Pb2SrNpO6 (lead strontium neptunium oxide) [No. 14]
functional: ML-DFT-HSE06
predicted energy gap: 3.1 eV

Bi7InTi16O44 (bismuth indium titanium oxide) [No. 1]
functional: ML-DFT-HSE06
predicted energy gap: 3.6 eV

CdGeO8P2 [No. 12]
functional: ML-DFT-r2SCAN
CBM effective mass: 0.5 m₀

amorphous Si71Ga24B5 oxynitride with 37% N
functional: ML-r2SCAN with HSE06's shift
remark: a learned potential made the glass; this method failed a lab check
predicted optical band gap Eg from the Tauc plot: 4.6 eV

Bi2Cl2CoF10Mn2 [No. 31]
functional: ML-DFT-HSE06
optical permittivity ε_opt: 2.9

In0.25Al0.25Ga0.5As/AlAsP (P fraction 0.5625) heterojunction, (001) orientation, at the in-plane lattice constant of GaP
functional: ML-HSE06+SOC
remark: this method failed a lab check
valence band lineup (In0.25Al0.25Ga0.5As measured from AlAs0.4375P0.5625): 0.9 eV

film of InP (111)B (F-43m) on Ta3N5 (110) (Cmcm)
functional: ML-r2SCAN+rVV10 with HSE06 band edges
valence band lineup (InP measured from Ta3N5): 1.1 eV

non-crystalline strontium silicon yttrium oxide (Sr0.44Si0.43Y0.13O1.495)
functional: an ML model of a learned potential
mass density ρm: 3.8 g cm⁻³

Zr [P63/mmc], dilute Al solute
functional: ML-DFT-r2SCAN
enthalpy of solution from the pure element: -0.8 eV

SrLaPd2Sb2 (strontium lanthanum palladium antimonide) [No. 194]
functional: ML-r2SCAN+rVV10
plasma energy: 3.4 eV

Pd2Ga5Al5 intermetallic [No. 47]
functional: ML-DFT-r2SCAN
modulus of rigidity: 31 GPa

NiSi (001) (Pnma)/CaCN2 (01-12) (R-3m) contact
functional: ML-r2SCAN+rVV10 with HSE06 band edges
remark: this method failed a lab check
n-type Schottky barrier: 1.9 eV

P42/mnm GeO2(101) on P2/c ZnWO4(010)
functional: ML-r2SCAN+rVV10 with HSE06 band edges
valence band lineup (GeO2 measured from ZnWO4): 0.1 eV

CaNiSnN2 (calcium nickel tin nitride) [No. 129], neutral nitrogen vacancy defect (Vac_N), nitrogen chemical potential at its upper limit
functional: ML-DFT-r2SCAN
E_f: 0.4 eV

amorphous Zr92Y8 oxide
functional: ML-DFT-r2SCAN
remark: a learned potential made the glass
static relative permittivity εr: 24

LaScO3/PbTiO3 heterojunction, (001) orientation, at the in-plane lattice constant of SrTiO3
functional: an ML model of a dielectric-dependent hybrid+SOC
remark: this method failed a lab check
conduction band lineup (PbTiO3 measured from LaScO3): -2.8 eV

single-layer GaSe on an Ag (110) electrode
functional: ML-r2SCAN+rVV10 with HSE06 band edges
remark: this method failed a lab check
n-type Schottky barrier: 0.5 eV

film of Sr2Sn (001) (Pnma) on Zn2Ge (110) (Fm-3m)
functional: ML-r2SCAN+rVV10 with HSE06 band edges
valence band lineup (Sr2Sn measured from Zn2Ge): 0.1 eV

Sr4Ag2O5 (strontium silver oxide) [No. 12], (310) surface plane
functional: ML-DFT-r2SCAN
ionization potential: 3.8 eV

Co (0001)/MoN (0001)
functional: ML-r2SCAN+rVV10
remark: this method failed a lab check
separation work: 3.5 J/m^2

SmAu4Al4 [I4/m], (110) surface
functional: ML-DFT-r2SCAN
work function: 3.5 eV

NbIr on Si(001), with segregated W
functional: ML-r2SCAN with HSE06 band edges
remark: this method failed a lab check
n-type Schottky barrier: 0.5 eV

amorphous Al50Y34Si16 oxide
functional: ML-DFT-r2SCAN
remark: a learned potential made the glass
energy of formation: -3.3 eV/atom

Mg3PdGa [Pm], (10-2) surface
functional: ML-DFT-r2SCAN
surface energy γ: 0.9 J/m^2